Estimates for ideal, clean interfaces

crystal  functional  remark  work of separation W_sep [J m⁻²]
Ta5B6(010) grown on BaAu2O4(100)  ML-r2SCAN+rVV10  this method failed a lab check: work of separation  4.9